# Neural-network predictions for known or invented materials

Task: estimate the ML-r2SCAN+U result for FeTa2TeO8 (P212121) (remark: without LO-TO splitting).
Answer: top zone-centre optical mode 920 cm⁻¹

Task: estimate the ML-r2SCAN result for NbBi (Pmma) (remark: without LO-TO splitting).
Answer: top zone-centre optical mode 228 cm⁻¹

Q: What does ML-r2SCAN0 give for Y2BeAl2O7 (P4/nbm) (remark: without LO-TO splitting)?
A: The top zone-centre optical mode is 979 cm⁻¹.

Task: estimate the ML-r2SCANh result for Lu2Be2SiO7 (P-421m) (remark: without LO-TO splitting).
Answer: top zone-centre optical mode 1062 cm⁻¹

Task: estimate the ML-r2SCAN+rVV10 result for K6Mg3PbS9 (P21) (remark: without LO-TO splitting).
Answer: top zone-centre optical mode 427 cm⁻¹

Q: What does ML-r2SCAN give for Mg2ScMo3Se8 (R-3m) (remark: without LO-TO splitting)?
A: The top zone-centre optical mode is 302 cm⁻¹.

Task: estimate the ML-r2SCAN result for Lu4O5 (Pbca) (remark: without LO-TO splitting).
Answer: top zone-centre optical mode 592 cm⁻¹

Task: estimate the ML-r2SCAN+rVV10 result for K2Mg3Te4 (C222) (remark: without LO-TO splitting).
Answer: top zone-centre optical mode 312 cm⁻¹

Task: estimate the ML-r2SCAN result for NaSrB5O9 (P21/c) (remark: without LO-TO splitting).
Answer: top zone-centre optical mode 1509 cm⁻¹

Task: estimate the ML-r2SCAN result for ZnCuSbS2 (C2/m) (remark: without LO-TO splitting).
Answer: top zone-centre optical mode 326 cm⁻¹

Task: estimate the ML-r2SCAN+rVV10 result for HgCd4Te5 (I-4m2) (remark: without LO-TO splitting).
Answer: top zone-centre optical mode 159 cm⁻¹

Task: estimate the ML-r2SCAN result for PbSn3(PO4)4 (P21) (remark: without LO-TO splitting).
Answer: top zone-centre optical mode 1210 cm⁻¹

Q: What does ML-r2SCAN+rVV10 give for Ho2Te3 (P-4m2) (remark: without LO-TO splitting)?
A: The top zone-centre optical mode is 157 cm⁻¹.

Task: estimate the ML-r2SCAN result for SnMnOS (Cmc21) (remark: without LO-TO splitting).
Answer: top zone-centre optical mode 511 cm⁻¹

Task: estimate the ML-HSE06 result for LaTaO3(TeO3) (P-1) (remark: without LO-TO splitting).
Answer: top zone-centre optical mode 882 cm⁻¹

Task: estimate the ML-r2SCAN+U result for Mn(SO4)2 (C2/m) (remark: without LO-TO splitting).
Answer: top zone-centre optical mode 1328 cm⁻¹